Estimates from a network trained on simulations for known or invented materials:

With ML-r2SCAN, we obtain for hexagonal NbAgZn in P-62m an incompressibility of 141 GPa.
Calculations on RuRh2In4 in I4/mmm with ML-r2SCAN yield an incompressibility of 142 GPa.
With ML-r2SCAN, we obtain for orthorhombic BaNiIn4 in Pmma an incompressibility of 49 GPa.
Calculations on Th2Zr in P-3m1 with ML-r2SCAN yield an incompressibility of 63 GPa.
With ML-r²SCAN+rVV10, we obtain for Sm3MgCdGa3Te8 in P-4m2 an incompressibility of 49 GPa.
Calculations on tetragonal Ti5Rh4Ag in P4/mmm with ML-r2SCAN yield an incompressibility of 176 GPa.
With ML-r2SCAN, we obtain for monoclinic Y2Mg8PtAu in Cm an incompressibility of 54 GPa.
With ML-r2SCAN, we obtain for triclinic Ce6Nb2P3S3O8 in P-1 an incompressibility of 95 GPa.
Calculations on Y2BeHg3Se4S3 in P-1 with ML-r²SCAN+rVV10 yield an incompressibility of 47 GPa.
Calculations on Al2SnS in Pna21 with ML-r2SCAN yield an incompressibility of 57 GPa.
With ML-r2SCAN, we obtain for tetragonal Sc5Ir4Pd in P4/mmm an incompressibility of 164 GPa.
With ML-PBEsol, we obtain for Tb2NiAs2 in P63/mmc an incompressibility of 104 GPa.